crystal  symmetry  method  strongest infrared line's intensity [km/mol]
CaBaO2  No. 62  ML-r2SCAN  608
Na2N2O4  No. 14  ML-r2SCAN  585
GaLiCs2Cl6  No. 166  ML-r2SCAN+rVV10 and r2SCAN  555
WBe4O7  No. 216  ML-r2SCAN  5680
CoInH6  No. 2  ML-r2SCAN+U and HSE06  1592
LaBi3V4O16  C222  ML-r2SCAN  7187
Sb12MoO33  No. 5  ML-r2SCAN  4570
In4MgCu2S8  No. 166  ML-r2SCAN and HSE06  2109
CsBeC3N3  No. 225  ML-r2SCAN+U and HSE06  650
Hf2P2O7  No. 1  ML-r2SCAN+U and HSE06  1932
Rb6OBr4  No. 167  ML-r2SCAN+rVV10 and r2SCAN  487
NaBSe2  No. 2  ML-r2SCAN  576